# Machine-learning estimates for possibly hypothetical materials

Within ML-DFT-r2SCAN, LaPdIrO6 in P-31c is found to have a static k value of 21.0.

Within ML-RPBE, the (01-13) surface of TiTaP2 in P-3m1 is found to have a ΔE_H (RPBE) of -0.56 eV.